Learned estimates of DFT results for real and hypothetical materials.

We ran ML-r2SCAN+rVV10 with HSE06 band edges on the tetragonal Zn3P2(101)/trigonal Nd2O2S(0001) interface (remark: 4f levels left out) and found that its valence band discontinuity ΔE_v (positive if higher in Zn3P2) is 2.18 eV.
We ran ML-r2SCAN+rVV10 with HSE06 band edges on the cubic Cu3TaS4(110)/cubic CdTe(110) interface and found that its valence band discontinuity ΔE_v (positive if higher in Cu3TaS4) is -0.25 eV.
When the matlockite-type NdOCl(001)/orthorhombic Sb2Se3(100) interface is calculated with ML-r2SCAN+rVV10 with HSE06 band edges (remark: 4f levels left out), the valence band discontinuity ΔE_v (positive if higher in NdOCl) is -2.28 eV.
We ran ML-r2SCAN+rVV10 with HSE06 band edges on the cubic PbSe(111)/tetragonal CdZnTe2(001) [zincblende (100)] interface and found that its valence band discontinuity ΔE_v (positive if higher in PbSe) is 0.29 eV.